Estimated by a model fitted to DFT

| Formula | Functional | Remark | Work of separation [J/m²] |
|---|---|---|---|
| Chevrel-phase Mo3Te4(10-11) grown on β-TeO3(01-12) | ML-estimated r2SCAN+rVV10 | this method failed a lab check: work of separation | 1.31 |
| tetragonal CuAl2(110) grown on tetragonal Hf3Si2(100) | ML-estimated r2SCAN+rVV10 | - | 3.38 |
| Ni(001) on top of Nb-ended NbB2(0001) | ML-estimated r2SCAN+rVV10 | this method has passed no lab check, and failed one on pairs that react | 5.38 |
| hexagonal C(0001) grown on tetragonal PrOI(001) | ML-estimated r2SCAN+rVV10 | this method failed a lab check: work of separation | 0.25 |
| C15 YPt2(110) grown on monoclinic Cu2GeSe3(010) | ML-estimated r2SCAN+rVV10 | this method failed a lab check: work of separation | 1.78 |
| P-3m1 Ta2C(10-10) on Pmmn Ag3Sn(100) | ML-estimated r2SCAN+rVV10 | - | 3.41 |
| cubic Ge(100) grown on tetragonal FeGa3(001) | ML-estimated r2SCAN+rVV10 | - | 2.08 |
| cubic SrTiO3(110) grown on orthorhombic AgCuS(010) | ML-estimated r2SCAN+rVV10 | - | 0.59 |
| tetragonal ZrO2(101) grown on rhombohedral BaNiF6(11-20) | ML-estimated r2SCAN+rVV10 | - | 0.76 |
| cubic TaN(100) grown on tetragonal TaP(001) | ML-estimated r2SCAN+rVV10 | - | 3.4 |
| cubic HoTl(100) grown on cementite-type Cr3C(011) | ML-estimated r2SCAN+rVV10 | - | 3.83 |
| hexagonal NbN(10-10) grown on CsCl-type NdCd(110) | ML-estimated r2SCAN+rVV10 | - | 2.34 |
| tetragonal WSi2(101) grown on TaN(10-10) [P-6m2] | ML-estimated r2SCAN+rVV10 | - | 2.14 |
| Im-3m Cr(100) on Immm Na2PtO2(010) | ML-estimated r2SCAN+rVV10 | this method failed a lab check: work of separation | 1.87 |
| fcc Rh(111) grown on CsCl-type TmTl(111) | ML-estimated r2SCAN+rVV10 | - | 3.63 |
| P63/mmc Mg(0001) on I-43d Th3Sb4(110) | ML-estimated r2SCAN+rVV10 | this method failed a lab check: work of separation | 1.15 |
| orthorhombic YGe3(010) grown on cubic InP(110) | ML-estimated r2SCAN+rVV10 | this method failed a lab check: work of separation | 1.6 |
| fcc Pt(100) grown on orthorhombic Ba2PdF6(100) | ML-estimated r2SCAN+rVV10 | this method failed a lab check: work of separation | 0.8 |
| cubic LaRu2(111) grown on cubic ScPd3(100) | ML-estimated r2SCAN+rVV10 | - | 2.95 |
| cubic CuI(110) grown on tetragonal CdSnAs2(110) | ML-estimated r2SCAN+rVV10 | - | 0.81 |
| Fe(110) on top of Ta2Si(101) | ML-estimated r2SCAN+rVV10 | this method has passed no lab check, and failed one on pairs that react | 4.56 |
| cubic ZrB12(100) grown on CsCl-type TlCl(100) | ML-estimated r2SCAN+rVV10 | this method failed a lab check: work of separation | 0.56 |
| Ca(111) on top of YVO4(110) | ML-estimated r2SCAN+rVV10 | this method failed a lab check: a work of adhesion's change between two substrates | 1.36 |
| hexagonal GaN(11-20) grown on orthorhombic LaGaO3(100) | ML-estimated r2SCAN+rVV10 | - | 1.6 |
| orthorhombic Pd3B(001) grown on AlB2-type YSi2(10-11) | ML-estimated r2SCAN+rVV10 | - | 2.84 |
| bcc K(110) grown on triclinic Te3SeO8(001) | ML-estimated r2SCAN+rVV10 | this method failed a lab check: work of separation | 0.92 |
| cubic Ca(110) grown on AlB2-type YbSi2(11-21) | ML-estimated r2SCAN+rVV10 | - | 2.23 |
| tetragonal YB4(110) grown on orthorhombic Ir2Si(001) | ML-estimated r2SCAN+rVV10 | - | 4.11 |
| WC-type ZrTe(10-10) grown on pyrochlore Bi2Ru2O7(111) | ML-estimated r2SCAN+rVV10 | - | 0.63 |
| hexagonal Ho(10-10) grown on orthorhombic Ba2ZnAs2(010) | ML-estimated r2SCAN+rVV10 | this method failed a lab check: work of separation | 1.14 |
| Pnnm RuSb2(010) on P63/mmc BN(0001) | ML-estimated r2SCAN+rVV10 | - | 0.36 |
| monoclinic TiO(001) grown on tetragonal MoSi2(101) | ML-estimated r2SCAN+rVV10 | - | 2.3 |